Machine-learning estimates, not calculations

| crystal | theory | remark | work of separation [J/m²] |
|---|---|---|---|
| hexagonal WB2 (0001) grown on hexagonal TiB2 (10-11) | ML-predicted r2SCAN+rVV10 | - | 5.17 |
| Immm V3B4(001) on Pm-3m YMg(110) | ML-predicted r2SCAN+rVV10 | - | 3.17 |
| cubic HoNiSb (110) grown on tetragonal Si3Ge (112) [diamond structure (110)] | ML-predicted r2SCAN+rVV10 | - | 2.14 |
| cubic ZrB12 (100) grown on hexagonal GaN (10-10) | ML-predicted r2SCAN+rVV10 | this method failed a lab check: work of separation | 2.8 |
| orthorhombic MgTi2O5 (110) grown on tetragonal Ca4As2O (001) | ML-predicted r2SCAN+rVV10 | - | 0.93 |
| trigonal Rb2PtC2 (10-10) grown on cubic Cu3TaS4 (100) | ML-predicted r2SCAN+rVV10 | - | 0.83 |
| orthorhombic TcP3 (100) grown on rhombohedral CuRhO2 (10-14) | ML-predicted r2SCAN+rVV10 | - | 1.98 |
| CoAl (110) deposited on β-gallia-type Ga2O3 (100) | ML-predicted r2SCAN+rVV10 | this method failed a lab check: a work of adhesion's change between two substrates | 0.87 |
| Ir (111) deposited on CoSi (110) | ML-predicted r2SCAN+rVV10 | this method has passed no lab check, and failed one on pairs that react | 4.06 |
| Al(001) on HfO2(001) (baddeleyite structure) | ML-predicted r2SCAN+rVV10 | this method failed a lab check: a work of adhesion's change between two substrates | 1.28 |
| tetragonal Ni3P (101) grown on orthorhombic CaTi2O4 (001) | ML-predicted r2SCAN+rVV10 | - | 2.3 |
| hexagonal Hf (0001) grown on orthorhombic CsCuO (100) | ML-predicted r2SCAN+rVV10 | this method failed a lab check: work of separation | 1.86 |